These calculated values have been blurred a little, so none is exact

- monoclinic ZrO2 [P21/c], Mg_Zr substitutional defect and Nb substituting for Zr on neighbouring sites: approximate HSE06 stabilization energy of the pair in Mg_Zr(-2) + Nb_Zr(-1) → Mg_Zr–Nb_Zr(-3) -0.57 eV
- silicon, 1NN complex of the As_Si substitutional defect with the Te_Si substitutional defect: approximate HSE06 binding energy (positive if they attract) (As_Si(+1) + Te_Si(0) → As_Si–Te_Si(+1)) 0.59 eV
- 3C-SiC [F-43m], N on C's site next to a vacancy of C: approximate HSE06 pair binding energy (N_C(+1) + v_C(0) → N_C–v_C(+1)) -0.09 eV
- alpha-GaN, B_Ga-Mn_Ga pair: approximate HSE06 reaction energy gain for B_Ga(0) + Mn_Ga(0) → B_Ga–Mn_Ga(0) -0.07 eV